Throughout this document, values are a machine-learned model's estimates of what the named functional would produce, not calculations or measurements. Some random noise has been added.

For the Ti_i defect bound to the vacancy-centred Sb2V cluster in Ge, the ML-HSE06 hybrid DFT trapping energy (energy released when the neutral cluster binds one more neutral interstitial) is about 2.5 eV.
We report the ML-HSE06 hybrid DFT binding energy (positive if they attract) (between neutral defects) for the N_Si–Sb_Si center in zinc blende SiGe (No. 216, ordered arrangement of the alloy atoms) as 1.1 eV.
For reference, the ML-HSE06 hybrid DFT binding energy of the complex (energy cost of separating the pair) for neutral pair from neutral constituents for Pd at a substitutional site adjacent to Cr at a substitutional site in diamond cubic silicon (No. 227) is 1.03 eV.
For the total binding energy (fully separated minus clustered, neutral charge states throughout) of a vacant site bordered by two Mg and one N in substitutional positions in germanium (Ge), ML-HSE06 hybrid DFT yields about 4.3 eV.
The ML-HSE06 hybrid DFT number for the complex binding energy (neutral pair from neutral constituents, > 0 is attractive) of Sr on Si's site next to interstitial H in zinc-blende SiGe (F-43m, an ordered alloy) is 2.1 eV.
Entry for a Ru_{i}-Mo_{Si} pair in Si-I: ML-HSE06 hybrid DFT binding energy (positive if they attract) (between neutral defects) = about 1.9 eV.
Within the ML-HSE06 hybrid DFT approximation, the total binding energy (fully separated minus clustered, neutral charge states throughout) for the CMg2V complex in diamond cubic silicon (Fd-3m, cubic) takes the value 4.04 eV.
The ML-HSE06 hybrid DFT value of the binding energy (neutral defects, energy released on pairing) for a substitutional palladium atom adjacent to a substitutional cadmium atom ($\mathrm{Pd_{Ge}}$–$\mathrm{Cd_{Ge}}$) in diamond-cubic germanium is 0.8 eV.
Our ML-HSE06 hybrid DFT estimate of the capture energy (drop in energy on adding one neutral interstitial to the neutral cluster) for a cluster of two Ge substituted next to a vacancy in diamond cubic Si with one Sc atom in an interstitial position attached is 3.4 eV.
With exchange and correlation described by ML-HSE06 hybrid DFT, the association energy (neutral pair from neutral constituents, positive means attraction) for Re on Si's site next to interstitial B in diamond cubic Si (Fd-3m) is 2.8 eV.
As for Sn on Ge's site next to interstitial Hf in diamond-cubic Ge (Fd-3m), the binding energy (energy released on pairing) for neutral pair from neutral constituents with ML-HSE06 hybrid DFT comes out at 0.1 eV.
Within ML-HSE06 hybrid DFT, the binding energy (positive if they attract) (between neutral defects) for Cr on Si's site next to S on Ge's site in zinc-blende SiGe (F-43m, an ordered alloy) comes to 1.9 eV.
[ML-HSE06 hybrid DFT] The interstitial-to-cluster binding energy for the dopant-decorated vacancy Se4V in Si-I with a single Cr interstitial attached (remark: all defects neutral) is about -0.36 eV.
In the case of the Sr–Y complex (Sr_Ge–Y_Ge) in diamond-cubic Ge (Fd-3m, No. 227), the binding energy (neutral pair from neutral constituents, positive = bound) from ML-HSE06 hybrid DFT is about 2.05 eV.
Modelling a B–La defect pair (B_Si–La_Si) in zinc-blende Si0.5Ge0.5 (atomically ordered alloy) with ML-HSE06 hybrid DFT, one finds that the E_b (neutral defects, positive if bound) is 0.5 eV.
For one Co atom in an interstitial position attached to a vacancy whose nearest neighbours include one P in diamond cubic silicon, we find the ML-HSE06 hybrid DFT interstitial trapping energy (energy before capture minus energy after, neutral charge states throughout) to be 4.2 eV.
When a gallium–silver defect pair (Ga_{Ge}–Ag_{Si}) in zinc blende SiGe (alloy in an ordered configuration) is treated with ML-HSE06 hybrid DFT, the E_bind for neutral defects (energy released on pairing) is 0.7 eV.
